| Crystal | Symmetry | System | Theory | Remark | Valence band maximum below the vacuum level [eV] |
|---|---|---|---|---|---|
| (112) Sr₆SbIO₁₂ surface | Fmm2, #42 | - | ML-r²SCAN | - | 4.18 |
| (110) PtBi₂S₄ surface | I4̄2d, #122 | - | ML-r²SCAN | - | 5.14 |
| (011) BiIn₂O₂F₅ surface | Ibca, #73 | - | ML-r2SCAN+rVV10 | - | 7.13 |
| (100) Li₂BaAsH surface | Cmcm, #63 | - | ML-r²SCAN | - | 3.20 |
| (112) Mg₂HgSe₃ surface | P4̄m2, #115 | - | ML-r2SCAN+rVV10 | - | 6.10 |
| (001) Li₄TiIrO₆ surface | C2, #5 | - | ML-r²SCAN | - | 3.17 |
| (101̄2) Lu₂GaB₃O₉ surface | P3̄c1, #165 | - | ML-r²SCAN | - | 6.60 |
| Tl2HgS4 | R-3m | (0001) surface | ML-r2SCAN+rVV10 | - | 6.11 |
| (112̄0) Rb₄Sc₃F₁₃ surface | R3̄c, #167 | - | ML-r²SCAN | - | 7.85 |
| (100) Pr₂TeS₄ surface | I4/m, #87 | - | ML-r2SCAN+rVV10 | 4f levels left out | 5.55 |
| (213̄4) Tl₆WO₁₂ surface | R3̄, #148 | - | ML-r²SCAN | - | 6.56 |
| SrLaYO4 | Pnma | (210) surface | ML-r2SCAN+U | - | 4.85 |
| (001) Cs₃Ca₂Cl₇ surface | I4/mmm, #139 | - | ML-r2SCAN+rVV10 | - | 6.49 |
| InTaO4 | I-4 | (100) surface | ML-r2SCAN+rVV10 | - | 8.09 |
| (001) Ag₄SbO₄I surface | C2/m, #12 | - | ML-r²SCAN | - | 6.00 |
| InBAsSb | Cc | (010) surface | ML-r²SCAN | - | 4.78 |